Estimated by a model fitted to DFT

I4/mmm Bi2O2Se(112) on R-3 BiI3(0001) by ML-r²SCAN+rVV10 => work of separation W<sub>sep</sub> 0.28 J/m²
Hf(0001) on YVO<sub>4</sub>(100) (zircon structure) by ML-r²SCAN+rVV10 (remark: this method failed a lab check: a work of adhesion's change between two substrates) => work of separation W<sub>sep</sub> 2.37 J/m²
ZnSb(100) [Pbca] with a SrPd<sub>2</sub>(100) [Fd-3m] overlayer by ML-r²SCAN+rVV10 (remark: this method failed a lab check: work of separation) => work of separation W<sub>sep</sub> 1.93 J/m²
Rb<sub>2</sub>HgO<sub>2</sub>(001) [I4/mmm] with an AuSn<sub>4</sub>(010) [Ccce] overlayer by ML-r²SCAN+rVV10 (remark: this method failed a lab check: work of separation) => work of separation W<sub>sep</sub> 0.28 J/m²
Ce(001) on NbO(110) (niobium monoxide structure) by ML-r²SCAN+rVV10 (remark: this method has passed no lab check, and failed one on pairs that react) => work of separation W<sub>sep</sub> 3.38 J/m²
TiSi(001) [Pnma] with a CoSi<sub>2</sub>(110) [Fm-3m] overlayer by ML-r²SCAN+rVV10 => work of separation W<sub>sep</sub> 2.79 J/m²
Mg<sub>2</sub>Si(110) [Fm-3m] with a Ru<sub>5</sub>Si<sub>3</sub>(110) [Pbam] overlayer by ML-r²SCAN+rVV10 (remark: this method failed a lab check: work of separation) => work of separation W<sub>sep</sub> 3.05 J/m²
FeAl<sub>6</sub>(001) [Cmcm] with a Cr<sub>5</sub>B<sub>3</sub>(101) [I4/mcm] overlayer by ML-r²SCAN+rVV10 => work of separation W<sub>sep</sub> 4.46 J/m²
P-31c Ti3O(0001) on P63/mcm Y5Si3(0001) by ML-r²SCAN+rVV10 => work of separation W<sub>sep</sub> 3.11 J/m²
Im-3m Ta(110) on Pnma NaMgF3(001) by ML-r²SCAN+rVV10 (remark: this method failed a lab check: work of separation) => work of separation W<sub>sep</sub> 0.83 J/m²
HfSiO<sub>4</sub>(110) [I4<sub>1</sub>/amd] with a Se(10-10) [P3<sub>1</sub>21] overlayer by ML-r²SCAN+rVV10 => work of separation W<sub>sep</sub> 0.27 J/m²
ZnSe<sub>2</sub>(110) [Pa-3] with a Xe(100) [Fm-3m] overlayer by ML-r²SCAN+rVV10 => work of separation W<sub>sep</sub> 0.19 J/m²
Pmc21 AlGaN2(100) [wurtzite (11-20)] on P4/nmm WO3(001) by ML-r²SCAN+rVV10 => work of separation W<sub>sep</sub> 1.11 J/m²
Pnma ThS2(100) on Pm-3m CsPbBr3(100) by ML-r²SCAN+rVV10 => work of separation W<sub>sep</sub> 0.54 J/m²
MgB<sub>2</sub>(0001) [P6/mmm] with a WB(001) [I4<sub>1</sub>/amd] overlayer by ML-r²SCAN+rVV10 => work of separation W<sub>sep</sub> 4.68 J/m²
Mg<sub>2</sub>Ge(110) [Fm-3m] with a ZrO<sub>2</sub>(110) [Pca2<sub>1</sub>] overlayer by ML-r²SCAN+rVV10 => work of separation W<sub>sep</sub> 1.69 J/m²
P4132 Mo3Al2C(100) on P-421m BaS3(001) by ML-r²SCAN+rVV10 (remark: this method failed a lab check: work of separation) => work of separation W<sub>sep</sub> 2.7 J/m²
P63/mmc Hf2S(0001) on Pm-3m LaB6(111) by ML-r²SCAN+rVV10 => work of separation W<sub>sep</sub> 3.24 J/m²
P63/mmc Zn(0001) on Cmcm LaRh(010) by ML-r²SCAN+rVV10 => work of separation W<sub>sep</sub> 1.76 J/m²
SrCaSn(100) [Pnma] with an YAg(110) [Pm-3m] overlayer by ML-r²SCAN+rVV10 (remark: this method failed a lab check: work of separation) => work of separation W<sub>sep</sub> 1.11 J/m²
BeF<sub>2</sub>(10-10) [P3<sub>1</sub>21] with a Ti<sub>2</sub>GaN(0001) [P6<sub>3</sub>/mmc] overlayer by ML-r²SCAN+rVV10 (remark: this method failed a lab check: work of separation) => work of separation W<sub>sep</sub> 1.51 J/m²
BaMoO<sub>4</sub>(001) [I4<sub>1</sub>/a] with a TaN(10-10) [P-6m2] overlayer by ML-r²SCAN+rVV10 (remark: this method failed a lab check: work of separation) => work of separation W<sub>sep</sub> 0.96 J/m²
LaCuO<sub>3</sub>(01-12) [R-3c] with a Pt(100) [Fm-3m] overlayer by ML-r²SCAN+rVV10 => work of separation W<sub>sep</sub> 3.1 J/m²
CaSe(100) [Fm-3m] with a CoSn<sub>2</sub>(101) [I4/mcm] overlayer by ML-r²SCAN+rVV10 (remark: this method failed a lab check: work of separation) => work of separation W<sub>sep</sub> 0.42 J/m²